Within ML-r2SCAN+rVV10, the (101) surface of Na3Zn4 [Immm] is found to have a work function Φ of 2.7 eV.
Within ML-r2SCAN meta-GGA, amorphous Ta2O5–SrO–B2O3–BaO (64.7 mol% Ta2O5, 17.2 mol% SrO, 7.8 mol% B2O3, 10.3 mol% BaO) (remark: a learned potential made the glass) is found to have a low-frequency dielectric constant of 17.
Within ML-r2SCAN+U, PaZrMoO6 [P-31c] is found to have an E_form of -3.2 eV/atom.
Within ML-HSE06 with spin–orbit coupling, AlAs0.875Sb0.125/GaAs0.75Sb0.25 on GaAs(001) (remark: this method failed a lab check) is found to have a valence band offset (AlAs0.875Sb0.125 relative to GaAs0.75Sb0.25) of -0.7 eV.
Within ML-r2SCAN+rVV10, C4H3N2O3PZn [P2_1/c] is found to have an electron effective mass m* of 9 m_0.
Within ML-HSE06, on the structure from r2SCAN+U, CdAl2O4 (cadmium aluminate) [Fd-3m] is found to have an ε_∞ of 3.3.
Within ML-r2SCAN meta-GGA, Ra3Co2H12 [P-3m1] is found to have a predicted band gap E_g of 2.4 eV.
Within an ML model of a dielectric-dependent hybrid with spin–orbit coupling, NaTaO3/BiAlO3 on Sr0.5Pb0.5SnO3(001) (remark: this method failed a lab check) is found to have a conduction band offset (BiAlO3 relative to NaTaO3) of -0.7 eV.
amorphous Ge38P8Te35Se19 (at.%) was studied in ML-r2SCAN+rVV10 (remark: a learned potential made the glass), where its volumetric mass density equals 5.0 g/cm³.
Within ML-r2SCAN+rVV10 with HSE06 band edges, Ti2CCl2/monolayer HfSe2 (remark: this method failed a lab check) is found to have a Schottky barrier to the conduction band of 0.2 eV.
Ag2HgS2 [C2/m] was studied in ML-r2SCAN+rVV10, where its predicted band gap E_g equals 1.3 eV.
Within ML-DFT (PBEsol), the (111) surface plane of FeNi2Ag3 [Pnma] is found to have a work function Φ of 4.5 eV.